Compound	Symmetry	System	Method	Remark	Result
a-Al2O3 covered by crystalline Cd3Y	-	-	ML-DFT-r2SCAN	a learned potential made the glass; this method failed a lab check	effective work function 3.60 eV
WAlBaNaO6	#131	-	ML-DFT-r2SCAN	-	conduction-band effective mass 1.10 mₑ
P2S3	#12	P_i center, in the growth limit that most favours this defect	ML-r²SCAN+rVV10 with HSE06 band edges	further charges may be stable	midgap formation energy 1.43 eV
CuFe7	#82	-	ML-r²SCAN, quasi-harmonic to first order	-	average linear CTE at 300 K (r2SCAN) 12.1 ppm/°C
Fe8Pt15Ru	#216	-	ML-DFT-PBEsol	-	incompressibility 246 GPa
LiBa2GaO4	P3221	-	ML-DFT-r2SCAN	-	static dielectric constant 14.4
LiZrCoO4	Imma	-	ML-r²SCAN+U	-	G-modulus 62 GPa
amorphous Si0.6Al0.4N1.2 on monolayer MoS2	-	-	ML-r²SCAN with hybrid band edges	a learned potential made the glass; this method failed a lab check	electron injection barrier 1.64 eV
ilmenite-type CaSnO3 (01-12)/Cu2O (110) heterostructure	-	-	ML-r²SCAN+rVV10 with HSE06 band edges	-	valence band lineup (CaSnO3 measured from Cu2O) -2.48 eV
CaZrCuB3P	Fm-3m	neutral Ca vacancy, Ca-rich	ML-DFT-r2SCAN	-	formation energy 2.57 eV
InTi4V5	#123	-	ML-DFT-r2SCAN	-	ωp 2.46 eV
amorphous Al19Hf15.7Si6.6O29.3N29.3	-	-	ML-r²SCAN+rVV10	a learned potential made the glass	E 171 GPa
PaPdAl	Cmcm	-	ML-DFT-r2SCAN	-	E_form -0.64 eV atom⁻¹
In3GaTe5	#21	-	ML-r²SCAN+rVV10	-	directionally averaged lattice thermal conductivity κl at 300 K for a monoisotopic composition (Peierls–Boltzmann equation, r2SCAN) 1.40 W/m-K
Hg3PSe4I bilayer	-	-	ML-r²SCAN+rVV10	this method failed a lab check	interfacial work of separation 0.305 J/m^2
amorphous Sn25.6Ga6.7Zn3.2O64.5	-	-	ML-DFT-r2SCAN	a learned potential made the glass	static relative permittivity εr 14.2